Estimates from a network trained on simulations for known or invented materials (not first-principles results).

Compound  Space group  Case  Functional  Remark  Trap level E_t − E_v (0/-) [eV]
SrSe  Fm-3m  P substitutional on Se  ML-HSE06 hybrid DFT  further charges may be stable  1.3
Sn3O4  P21/c  N substitutional on O  ML-r2SCAN+rVV10 with HSE06 band edges  further charges may be stable  0.8
Ca2Ge3O8  C2/m  Al substitutional on Ge  ML-r2SCAN with HSE06 band edges  further charges may be stable  1.5
MgP2O6  C2/c  N on O's site  ML-r2SCAN with HSE06 band edges  further charges may be stable  2.6
ZnSr2O3  Pnma  I substitutional on Zn  ML-r2SCAN with HSE06 band edges  further charges may be stable  2.7
Zn2CaS4  Fddd  Fe substitutional on Zn  ML-r2SCAN+rVV10 with HSE06 band edges  further charges may be stable  2.4
Al2O3  R-3c  Ti on Al's site  ML-HSE06 hybrid DFT  further charges may be stable  6.3
Sb2SeS2  Pnma  S on the Se site  ML-r2SCAN+rVV10 with HSE06 band edges  further charges may be stable  1.3
MgPTe3  R-3  Ge on P's site  ML-r2SCAN with HSE06 band edges  further charges may be stable  0.3
ordered Cd0.5Zn0.5Se  P-4m2  As substitutional on Se  ML-HSE06 hybrid DFT  further charges may be stable  0.7
ordered GaAs0.25P0.75  P-43m  P on the Ga site  ML-r2SCAN with HSE06 band edges  further charges may be stable  1.8
BiLuO3  Pnma  Ir substitutional on Lu  ML-HSE06 hybrid DFT  further charges may be stable  2.1
Ca2Ge  Pnma  Li substitutional on Ca  ML-r2SCAN with HSE06 band edges  further charges may be stable  0.0
Ag2SrSiS4  I222  N substitutional on S  ML-DD-RSH-CAM  further charges may be stable  0.1
SrSc2Se4O12  P-1  Ga substitutional on Sc  ML-HSE06 hybrid DFT  further charges may be stable  4.1
CdZn2BeSe2S2  P21  vacancy on the Se sublattice  ML-HSE06 hybrid DFT  further charges may be stable  2.7
Cr6Ge4Sb2O17  P-1  N substitutional on O  ML-HSE06 hybrid DFT  further charges may be stable  0.8
Ag5CsTe3  P42/mnm  O substitutional on Te  ML-r2SCAN+rVV10 with HSE06 band edges  further charges may be stable  0.6
Zn2SnO4  Imma  Al on Sn's site  ML-r2SCAN with HSE06 band edges  further charges may be stable  0.8
Be2Ge2As3P  C2  Li substitutional on Be  ML-r2SCAN with HSE06 band edges  further charges may be stable  0.0
Hf3GeO8  I-42m  Fe substitutional on Hf  ML-DD-RSH-CAM  further charges may be stable  1.4
CsLu2CuS4  Cmcm  Cu vacancy  ML-r2SCAN+rVV10 with HSE06 band edges  further charges may be stable  0.1
TaBi2LaO7  Imma  Mg substitutional on La  ML-HSE06 hybrid DFT  further charges may be stable  0.2
Ba3Sb2O  Pbam  C substitutional on O  ML-HSE06 hybrid DFT  further charges may be stable  0.5
ZnP2  P43212  Ge substitutional on P  ML-r2SCAN with HSE06 band edges  further charges may be stable  0.9
AlCa3N3  P21/c  Si substitutional on Al  ML-r2SCAN with HSE06 band edges  further charges may be stable  3.5
Ca4LaO(BO3)3  Cm  N on O's site  ML-HSE06 hybrid DFT  further charges may be stable  2.5
BaCu2GeS4  P3121  Ni on Cu's site  ML-r2SCAN with HSE06 band edges  further charges may be stable  2.0
ordered In1.75Ga0.25O3  C2/c  Mg substitutional on Ga  ML-r2SCAN with HSE06 band edges  further charges may be stable  0.8
AlMnSi  P4/nmm  Ni substitutional on Mn  ML-r2SCAN with HSE06 band edges  further charges may be stable  0.7
C24H18N6  P-1  N on the C site  ML-r2SCAN with HSE06 band edges  further charges may be stable  2.2